Estimates from a network trained on simulations for real and hypothetical materials

| formula | space group | method | bulk modulus B_0 [GPa] |
|---|---|---|---|
| La7CoI12 | #1 | ML-r2SCAN+rVV10 | 18.6 |
| Sr8Rh2N | #123 | ML-r2SCAN+rVV10 | 25.3 |
| GaMo7C2N2F4 | #164 | ML-DFT-r2SCAN | 108 |
| Au2Al3O6 | #189 | ML-DFT-r2SCAN | 168 |
| Na2O2 | #189 | ML-DFT-r2SCAN | 57 |
| SrCo2Si2 | I4/mmm | ML-DFT-r2SCAN | 81 |
| Ni2IN6 | #5 | ML-r2SCAN+U | 25.4 |
| KRb3Rh4O8 | Pm | ML-r2SCAN+rVV10 | 85 |
| MgPd2Si2 | #129 | ML-DFT-r2SCAN | 123 |
| Zr2TaPC2 | #194 | ML-DFT-r2SCAN | 220 |
| Mg7VGaO10 | #1 | ML-DFT-r2SCAN | 174 |
| La4RhAu2 | R-3m | ML-DFT-r2SCAN | 49.3 |
| La2CuGa3 | Fmmm | ML-DFT-r2SCAN | 70 |
| Cu2GeO3 | #59 | ML-r2SCAN+U+rVV10 | 86 |
| TiTaC | #2 | ML-DFT-r2SCAN | 207 |
| Mn5Ir | #38 | ML-DFT-r2SCAN | 109 |
| VCo3 | P63/mmc | ML-DFT-r2SCAN | 198 |
| SrMn6Fe2O12 | #146 | ML-DFT-r2SCAN | 162 |
| Ca3Te2Se | #164 | ML-r2SCAN+rVV10 | 45.2 |
| AlSeCl7 | #1 | ML-r2SCAN+rVV10 | 10.6 |
| Ag2Nb2O7 | #227 | ML-DFT-r2SCAN | 174 |
| Mg6SiN2S | #225 | ML-DFT-r2SCAN | 91 |
| Ta5TiMnGa3 | #189 | ML-DFT-r2SCAN | 180 |
| ordered Bi2Te2.5Se0.5 | #12 | ML-r2SCAN+rVV10 | 29.7 |